Machine-learning estimates, not calculations

anatase TiO$_{2}$, yttrium–vacancy pair moving on the titanium sublattice, q = -5 by surrogate r2SCAN → migration barrier 2.28 eV
GaAs, interstitial tantalum diffusion, q = +1 by ML-r2SCAN → migration barrier 1.65 eV